Values estimated by a neural network.

glassy SiBaON (34.7 at.% Si, 4.3 at.% Ba, 35.4 at.% O and 25.6 at.% N) by ML-r2SCAN+rVV10 (remark: a learned potential made the glass) → Young's modulus E 113 GPa
amorphous Co51Bi49 oxide by ML-r2SCAN+rVV10 (remark: a learned potential made the glass) → Young's modulus E 56 GPa
glassy AlTaON (26.7 at.% Al, 10.9 at.% Ta, 52.4 at.% O and 10 at.% N) by ML-r2SCAN+rVV10 (remark: a learned potential made the glass) → Young's modulus E 149 GPa
glassy Hf-Mg-N-H (38 at.% Mg, 13 at.% N and 10 at.% H, balance Hf, ρ = 2.310 g/cm³) by ML-r2SCAN+rVV10 (remark: a learned potential made the glass) → Young's modulus E 90 GPa